# Values estimated by a neural network for possibly hypothetical materials (not first-principles results)

With an ML model of a dielectric-dependent hybrid + spin-orbit coupling, we obtain for LaGa0.75Sc0.25O3/Sr0.5Pb0.5Hf0.75Sn0.25O3 on GdScO3(001) (remark: this method failed a lab check) a conduction band step from LaGa0.75Sc0.25O3 to Sr0.5Pb0.5Hf0.75Sn0.25O3 of -1.6 eV.